## LuZr on amorphous SiO2
ML-r²SCAN results
remark: a learned potential made the glass
ideal work of separation with unrelaxed surfaces: 3.2 J/m2

## silicon disulfide (SiS2) in P-3m1, (0001)-oriented surface
ML-r²SCAN+rVV10 results
surface energy σ: 0.1 J/m2